Values estimated by a neural network for real and hypothetical materials

## a-Si18.5Mg13.2Sr12.3O43.1N12.9
ML-DFT (r2SCAN) results
remark: a learned potential made the glass
estimated Eg (with band tails): 3.0 eV

## amorphous S18Ga82
ML-hybrid DFT (HSE06) results
remark: a learned potential made the glass
estimated band gap Eg excluding band-tail states: 2.1 eV

## a-Si21Ta14O40.9N24
ML-hybrid DFT (HSE06) results
remark: a learned potential made the glass
estimated Eg (with band tails): 3.2 eV

## a-Si31.1Y3.8O59.2N5.9
ML-DFT (r2SCAN) results
remark: a learned potential made the glass
estimated Eg (with band tails): 4.1 eV

## a-Si32.5Ti4.8O38.9N23.8
ML-DFT (r2SCAN) results
remark: a learned potential made the glass
estimated Eg (with band tails): 1.9 eV

## a-La16.3Ge15.5Y7.9O46.4N13.9
ML-hybrid DFT (HSE06) results
remark: a learned potential made the glass
estimated Eg (with band tails): 3.9 eV

## amorphous Se22Sb5Te73
ML-r2SCAN+D3 results
remark: a learned potential made the glass
estimated band gap Eg excluding band-tail states: 0.9 eV

## a-Si15.8Y14.4Al6.6O63.2
ML-DFT (r2SCAN) results
remark: a learned potential made the glass
estimated Eg (with band tails): 4.6 eV